Estimated by a model fitted to DFT

ML-estimated r2SCAN+rVV10 run on Pm-3m SrTl(111)/P63/mmc Ti2GaN(0001) junction finished: work of separation W_sep = 2.58 J m-2
ML-estimated r2SCAN+rVV10 run on Fm-3m Pt(111) on Fm-3m ScSe(100) finished: work of separation W_sep = 3.18 J m-2
ML-estimated r2SCAN+rVV10 run on R-3m Sb(01-15)/Pbcn V2C(010) junction finished: work of separation W_sep = 2.62 J m-2
ML-estimated r2SCAN+rVV10 run on Fm-3m ZrN(100)/R-3m AgInO2(01-12) junction (remark: this method failed a lab check: work of separation) finished: work of separation W_sep = 2.69 J m-2
ML-estimated r2SCAN+rVV10 run on P63/mmc NiAs(10-10) on P-1 In4Sn3O12(001) (remark: this method failed a lab check: work of separation) finished: work of separation W_sep = 0.9 J m-2
ML-estimated r2SCAN+rVV10 run on Fm-3m YB12(100)/Fd-3m MgIn2S4(100) junction (remark: this method failed a lab check: work of separation) finished: work of separation W_sep = 1.26 J m-2
ML-estimated r2SCAN+rVV10 run on P63/mmc Mg(10-10)/Pnma NdRhO3(100) junction (remark: this method failed a lab check: work of separation) finished: work of separation W_sep = 3.21 J m-2
ML-estimated r2SCAN+rVV10 run on Fd-3m Bi2Ir2O7(100) on Pm-3m TlCl(100) (remark: this method failed a lab check: work of separation) finished: work of separation W_sep = 0.73 J m-2